Estimated by a model fitted to DFT

[ML-predicted r2SCAN+rVV10] cubic YPd3 (111)/SiO2 (101) [I-42d] (remark: this method failed a lab check: work of separation): work of separation (WoS) = 2.43 J m⁻²
[ML-predicted r2SCAN+rVV10] Im-3m Mo(111) on Pm-3m Cu3Au(111): work of separation (WoS) = 3.39 J m⁻²
[ML-predicted r2SCAN+rVV10] 6H SiC (0001)B/hexagonal GaN (10-10): work of separation (WoS) = 3.07 J m⁻²
[ML-predicted r2SCAN+rVV10] P63/m Sr3GaN3(0001) on P-3m1 CaMg2As2(0001): work of separation (WoS) = 1.83 J m⁻²
[ML-predicted r2SCAN+rVV10] tetragonal NbPd3 (001)/NiAs-type RhTe (10-10): work of separation (WoS) = 3.29 J m⁻²
[ML-predicted r2SCAN+rVV10] Fm-3m Rh(100) on Fd-3m YRh2(110): work of separation (WoS) = 4.06 J m⁻²
[ML-predicted r2SCAN+rVV10] P4/nmm ZrSiS(001) on Pnma SrZrO3(010) (remark: this method failed a lab check: work of separation): work of separation (WoS) = 0.68 J m⁻²
[ML-predicted r2SCAN+rVV10] monoclinic MoTe2 (001)/matlockite-type BaHCl (001) (remark: this method failed a lab check: work of separation): work of separation (WoS) = 0.23 J m⁻²